Machine-learning estimates, not calculations

the monoclinic YTaO₄(001)/cubic perovskite SrMnO₃(100) interface was studied in ML-estimated r2SCAN+rVV10, where its work of separation per unit area equals 2.3 J/m².
Within ML-estimated r2SCAN+rVV10, the hexagonal CuS(0001)/cubic TiIr₃(111) interface is found to have a work of separation per unit area of 2.5 J/m².
Within ML-estimated r2SCAN+rVV10, the cubic LaH₂(111)/TiSi₂(001) [Fddd] interface is found to have a work of separation per unit area of 2 J/m².
the MAX-phase Ti₂GaN(0001)/hexagonal Ba₄Ta₂O₉(0001) interface was studied in ML-estimated r2SCAN+rVV10 (remark: this method failed a lab check: work of separation), where its work of separation per unit area equals 0.5 J/m².
the fcc Cu(111)/orthorhombic BaAu₂P₄(001) interface was studied in ML-estimated r2SCAN+rVV10 (remark: this method failed a lab check: work of separation), where its work of separation per unit area equals 2.1 J/m².
Within ML-estimated r2SCAN+rVV10, the tetragonal TiAl₃(112)/α-Ta(110) interface is found to have a work of separation per unit area of 4 J/m².
Within ML-estimated r2SCAN+rVV10, the cubic Pd₁₆S₇(110)/face-centered cubic Pb(110) interface is found to have a work of separation per unit area of 2.2 J/m².
the orthorhombic Ru₂Si(100)/orthorhombic Pt₂Ge₃(100) interface was studied in ML-estimated r2SCAN+rVV10, where its work of separation per unit area equals 4.1 J/m².
the hexagonal Ti(0001)/face-centered cubic Au(100) interface was studied in ML-estimated r2SCAN+rVV10, where its work of separation per unit area equals 4.3 J/m².
I4/mmm TiAl3(001) on Fm-3m Pd(110) was studied in ML-estimated r2SCAN+rVV10, where its work of separation per unit area equals 5.2 J/m².
Within ML-estimated r2SCAN+rVV10, the tetragonal BaZrN₂(001)/trigonal Se(10-10) interface is found to have a work of separation per unit area of 0.7 J/m².
Within ML-estimated r2SCAN+rVV10, the hexagonal NbAu₂(10-11)/tetragonal Ir₃Si(001) interface is found to have a work of separation per unit area of 4.4 J/m².